Machine-learning estimates, not calculations

Q: What does surrogate HSE06 give for the Ge_Sn substitutional defect adjacent to the Al-on-Sn substitution in rutile SnO2?
A: The defect-pair binding energy for Al_Sn(0) + Ge_Sn(0) → Al_Sn–Ge_Sn(0) is 0.18 eV.

Task: estimate the estimated r2SCAN result for the interstitial Bi atom [-1] in Al2O3 (C2/m) (θ-phase).
Answer: migration barrier 0.63 eV

Task: estimate the ML-predicted HSE06 result for the C_Si-Cu_i pair in orthorhombic Si2N2O.
Answer: binding energy (positive if they attract) (C_Si(0) + Cu_i(+2) → C_Si–Cu_i(+2)) 0.79 eV

Task: estimate the ML-estimated HSE06 result for substitutional Al on the Ga site directly beside one Na atom in place of a host Ga atom in cubic GaAs.
Answer: pair binding energy (Al_Ga(0) + Na_Ga(-1) → Al_Ga–Na_Ga(-1)) 0.08 eV

Q: What does ML-predicted HSE06 give for the first-neighbour pair formed by the Mo_Si substitutional defect and the I_O substitutional defect in hafnon (HfSiO4) (remark: shallow levels aren't counted)?
A: The (+3/+2) level measured from the valence band maximum is 2.55 eV.

Task: estimate the estimated HSE06 result for a complex of Cl on the C sublattice and the Cl_i defect at nearest-neighbour separation in 4H-SiC.
Answer: binding energy with pair and constituents neutral 2.6 eV

Q: What does surrogate HSE06 give for the F_O-Hf_Ti complex in anatase TiO2?
A: The binding energy at E_F = mid-gap is -0.1 eV.

Q: What does ML-estimated HSE06 give for the nearest-neighbour configuration of a single Hf interstitial and the O_i defect in monoclinic HfO2 (P21/c) (remark: shallow levels aren't counted)?
A: The +2/+1 level relative to the VBM is 4.03 eV.